Learned estimates of DFT results for real and hypothetical materials.

When Te-Bi-Sb glass (18 at.% Bi and 7 at.% Sb, balance Te) is calculated with ML-r2SCAN with HSE06's shift (remark: a learned potential made the glass; this method failed a lab check), the predicted Tauc gap is 0.61 eV.

When amorphous As10Se72Te18 is calculated with ML-r2SCAN with HSE06's shift (remark: a learned potential made the glass; this method failed a lab check), the predicted Tauc gap is 1.07 eV.

We ran ML-r2SCAN with HSE06's shift on amorphous Se23In10Si17Te50 (remark: a learned potential made the glass; this method failed a lab check) and found that its predicted Tauc gap is 1.11 eV.

When aluminum silicon yttrium oxide glass (Al<sub>0.54</sub>Si<sub>0.26</sub>Y<sub>0.2</sub>O<sub>1.63</sub>) is calculated with ML-r2SCAN with HSE06's shift (remark: a learned potential made the glass; this method failed a lab check), the predicted Tauc gap is 6.19 eV.

When silicon tantalum lithium oxide glass (Si<sub>0.64</sub>Ta<sub>0.24</sub>Li<sub>0.12</sub>O<sub>1.94</sub>) is calculated with ML-r2SCAN with HSE06's shift (remark: a learned potential made the glass; this method failed a lab check), the predicted Tauc gap is 5.28 eV.

When amorphous Ge77Ti23 oxide is calculated with ML-r2SCAN with HSE06's shift (remark: a learned potential made the glass; this method failed a lab check), the predicted Tauc gap is 4.87 eV.

We ran ML-r2SCAN with HSE06's shift on amorphous Ti82W18 oxide (remark: a learned potential made the glass; this method failed a lab check) and found that its predicted Tauc gap is 3.96 eV.

When lanthanum silicon oxide glass (La<sub>0.66</sub>Si<sub>0.34</sub>O<sub>1.67</sub>) is calculated with ML-r2SCAN with HSE06's shift (remark: a learned potential made the glass; this method failed a lab check), the predicted Tauc gap is 5.74 eV.

We ran ML-r2SCAN with HSE06's shift on zinc germanium hafnium indium oxide glass (Zn<sub>0.63</sub>Ge<sub>0.21</sub>Hf<sub>0.11</sub>In<sub>0.05</sub>O<sub>1.345</sub>) (remark: a learned potential made the glass; this method failed a lab check) and found that its predicted Tauc gap is 3.12 eV.

When S-Si glass (22 at.% Si, balance S) is calculated with ML-r2SCAN with HSE06's shift (remark: a learned potential made the glass; this method failed a lab check), the predicted Tauc gap is 2.90 eV.

When amorphous Si67P33 oxide is calculated with ML-r2SCAN with HSE06's shift (remark: a learned potential made the glass; this method failed a lab check), the predicted Tauc gap is 7.74 eV.

We ran ML-r2SCAN with HSE06's shift on Se-Ge-P-Sn glass (16 at.% Ge, 12 at.% P and 6 at.% Sn, balance Se) (remark: a learned potential made the glass; this method failed a lab check) and found that its predicted Tauc gap is 1.50 eV.

When lanthanum titanium germanium oxide glass (La<sub>0.46</sub>Ti<sub>0.43</sub>Ge<sub>0.11</sub>O<sub>1.77</sub>) is calculated with ML-r2SCAN with HSE06's shift (remark: a learned potential made the glass; this method failed a lab check), the predicted Tauc gap is 4.58 eV.

We ran ML-r2SCAN with HSE06's shift on calcium zirconium oxide glass (Ca<sub>0.51</sub>Zr<sub>0.49</sub>O<sub>1.49</sub>) (remark: a learned potential made the glass; this method failed a lab check) and found that its predicted Tauc gap is 5.27 eV.

We ran ML-r2SCAN with HSE06's shift on amorphous Zr60B25Ba15 oxide (remark: a learned potential made the glass; this method failed a lab check) and found that its predicted Tauc gap is 5.31 eV.

When Se-S-Te-Ge glass (34 at.% S, 7 at.% Te and 6 at.% Ge, balance Se) is calculated with ML-r2SCAN with HSE06's shift (remark: a learned potential made the glass; this method failed a lab check), the predicted Tauc gap is 1.52 eV.